Surrogate-model predictions for real and hypothetical materials

YAsTe (No. 62), temperature: 300; ML-r2SCAN; isotropic average of the lattice thermal conductivity tensor at 300 K without isotopic disorder (phonon Boltzmann equation, r2SCAN meta-GGA) 5.1 W/mK
(11-1) LaGa5(BO3)6 surface (No. 2); ML-r2SCAN; E_ads(H) from r2SCAN 0.72 eV
amorphous In52P35Cu13 oxide; ML-r2SCAN+rVV10 (remark: a learned potential made the glass); ρ 5.13 g/cm³
AgInTeSe (Cc), Fe on In's site; ML-r2SCAN+rVV10 with HSE06 band edges (remark: further charges may be stable); (-1/0) defect level above the top of the valence band 0.62 eV
monolayer MoSi2N4 on TiN(100); ML-r2SCAN+rVV10 with HSE06 band edges (remark: this method failed a lab check); Schottky barrier to the conduction band -0.09 eV
(0001) LaNi12Bi3Ir6Rh2 surface (No. 157); an ML model of the study of adsorption in HSE06+D4 (starting from r2SCAN's structures); CO adsorption energy (HSE06+D4) -0.97 eV
Ba2Zr2SeS5 (Pmc21); ML-r2SCAN+rVV10; effective hole mass 1.08 m_0
MgSn(PO4)2 (No. 12), F_O; ML-r2SCAN with HSE06 band edges (remark: further charges may be stable); (0/+1) defect level above the top of the valence band 3.95 eV
Ru3Pt on amorphous ZrO2; ML-r2SCAN (remark: a learned potential made the glass; this method failed a lab check); EWF 4.65 eV
La18Ti2As4P3Se6S3 (I4/mmm), (110) surface; ML-rev-vdW-DF2; work function Φ 2.68 eV
ScZn/CdTe(001) interface; ML-r2SCAN with HSE06 band edges (remark: this method failed a lab check); Schottky barrier to the conduction band 0.25 eV
(110) ThNiAg surface (No. 63); ML-RPBE; OH adsorption energy using the revised PBE functional of Hammer, Hansen and Nørskov -1.56 eV
La4Sn2Ge3S12 (No. 1); ML-r2SCAN+rVV10; isotropic average of the lattice thermal conductivity tensor at 300 K without isotopic disorder (phonon Boltzmann equation, r2SCAN meta-GGA) 0.81 W/mK
cubic CdS(100)/orthorhombic InGaN2(010) [wurtzite (10-10)] interface; ML-r2SCAN+rVV10 (remark: this method failed a lab check); ideal work of separation (W_sep) 1.47 J/m2
SrCa(CO3)2 (No. 148); ML-r2SCAN+U and HSE06; static dielectric constant 8.0
Hg2CdS3 (No. 9), neutral v_Cd, cadmium-rich environment; ML-r2SCAN+rVV10; formation energy E_f 3.35 eV